Machine-learning estimates, not calculations

{"compound": "P6/mmm TiB2(0001) on R-3m KTbS2(0001)", "method": "ML-predicted r²SCAN+rVV10", "remark": "this method failed a lab check: work of separation", "separation work [J/m^2]": 0.8}
{"compound": "tetragonal PdHg (111) with a delafossite PtCoO2 (11-20) overlayer", "method": "ML-predicted r²SCAN+rVV10", "separation work [J/m^2]": 1.9}
{"compound": "hexagonal Re (10-11) with a fcc Cu (100) overlayer", "method": "ML-predicted r²SCAN+rVV10", "separation work [J/m^2]": 4.3}
{"compound": "tetragonal TiGa3 (101) with a D019 Ti3Al (10-10) overlayer", "method": "ML-predicted r²SCAN+rVV10", "separation work [J/m^2]": 3.8}
{"compound": "orthorhombic Cu2SnTe3 (101) with a trigonal Ni2In3 (0001) overlayer", "method": "ML-predicted r²SCAN+rVV10", "separation work [J/m^2]": 1.5}
{"compound": "trigonal Er2O2Se (01-11) with a tetragonal BaNb4O6 (001) overlayer", "method": "ML-predicted r²SCAN+rVV10", "remark": "this method failed a lab check: work of separation", "separation work [J/m^2]": 1.1}
{"compound": "tetragonal Bi2O2Se (101) with a bct In (101) overlayer", "method": "ML-predicted r²SCAN+rVV10", "remark": "this method failed a lab check: work of separation", "separation work [J/m^2]": 0.7}
{"compound": "I41md NbP(101) on Im-3m Cr(110)", "method": "ML-predicted r²SCAN+rVV10", "separation work [J/m^2]": 3.9}
{"compound": "monoclinic Cu6Sn5 (001) with a tetragonal Pt2Si (100) overlayer", "method": "ML-predicted r²SCAN+rVV10", "separation work [J/m^2]": 2.4}
{"compound": "hexagonal Mg (10-10) with a cubic CoSi (111) overlayer", "method": "ML-predicted r²SCAN+rVV10", "separation work [J/m^2]": 2.7}
{"compound": "cubic Laves phase YRh2 (110) with a D0a Cu3Al (100) overlayer", "method": "ML-predicted r²SCAN+rVV10", "separation work [J/m^2]": 3.2}
{"compound": "orthorhombic K2PtS2 (011) with a trigonal MgBe2N2 (10-11) overlayer", "method": "ML-predicted r²SCAN+rVV10", "separation work [J/m^2]": 0.5}
{"compound": "rhombohedral BaGeF6 (10-10) with a monoclinic BiVO4 (010) overlayer", "method": "ML-predicted r²SCAN+rVV10", "separation work [J/m^2]": 0.4}
{"compound": "R-3m GaGeTe(0001) on I41/amd ScVO4(100)", "method": "ML-predicted r²SCAN+rVV10", "separation work [J/m^2]": 0.3}
{"compound": "CsCl-type YAg (110) with a L12-ordered CuAu3 (111) overlayer", "method": "ML-predicted r²SCAN+rVV10", "separation work [J/m^2]": 2.9}
{"compound": "Imm2 Cu2GeTe3(101) on P63/mmc SrAgP(0001)", "method": "ML-predicted r²SCAN+rVV10", "remark": "this method failed a lab check: work of separation", "separation work [J/m^2]": 1}
{"compound": "P-6m2 NbN(10-10) on I-42d CuPN2(101)", "method": "ML-predicted r²SCAN+rVV10", "remark": "this method failed a lab check: work of separation", "separation work [J/m^2]": 1.7}
{"compound": "Mg(0001) on LiCl(001) (rock salt structure)", "method": "ML-predicted r²SCAN+rVV10", "remark": "this method failed a lab check: a work of adhesion's change between two substrates", "ideal work of separation (W_sep) [J/m^2]": 0.2}
{"compound": "Pd (001) on a Mo-terminated A15-type Mo3Si (001) substrate", "method": "ML-predicted r²SCAN+rVV10", "remark": "this method has passed no lab check, and failed one on pairs that react", "ideal work of separation (W_sep) [J/m^2]": 4.4}
{"compound": "FeB-type TiB (101) with a CuAu-type NbIr (101) overlayer", "method": "ML-predicted r²SCAN+rVV10", "separation work [J/m^2]": 4.5}
{"compound": "P6/mmm YSi2(10-10) on P-3m1 La2O2S(0001)", "method": "ML-predicted r²SCAN+rVV10", "remark": "this method failed a lab check: work of separation", "separation work [J/m^2]": 0.8}
{"compound": "P-6m2 WN(10-10) on Pnma ZrPtGe(101)", "method": "ML-predicted r²SCAN+rVV10", "separation work [J/m^2]": 2}
{"compound": "Im-3m Ta(100) on Fm-3m LuS(100)", "method": "ML-predicted r²SCAN+rVV10", "separation work [J/m^2]": 2.1}
{"compound": "tetragonal AgLaOS (001) with a hexagonal CuAlO2 (10-10) overlayer", "method": "ML-predicted r²SCAN+rVV10", "separation work [J/m^2]": 0.7}